Output of a DFT surrogate (not first-principles results).

We ran ML-r2SCAN+D3 on amorphous Si18Ge19Se56Te7 (remark: a learned potential made the glass) and found that its estimated Eg (without band tails) is 1.77 eV.